Machine-learning estimates:

rhombohedral BaNb2O3(AsO4)2 in #166 was studied in ML-DFT-r2SCAN, where its effective mass (holes) equals 3.4 m₀.
Within ML-DFT-r2SCAN, CsLiSO3·2H2O in Cm is found to have an effective mass (holes) of 6.1 m₀.
triclinic Sr21Sc2Te16S8 in #2 was studied in ML-r2SCAN+rVV10, where its effective mass (holes) equals 0.93 m₀.
rhombohedral Zn7Cd7Pd2O32 in #148 was studied in ML-DFT-r2SCAN, where its effective mass (holes) equals 3.14 m₀.
hexagonal La2Nd2SiO8 in #186 was studied in ML-DFT-r2SCAN, where its effective mass (holes) equals 3.5 m₀.
orthorhombic Rb4Cu2BiSb in #38 was studied in ML-r2SCAN+rVV10, where its effective mass (holes) equals 2.48 m₀.
triclinic B22H34Al2N2 in #2 was studied in ML-r2SCAN+rVV10, where its effective mass (holes) equals 7.9 m₀.
Within ML-DFT-r2SCAN, hexagonal LaNb3O6 in #189 is found to have an effective mass (holes) of 0.70 m₀.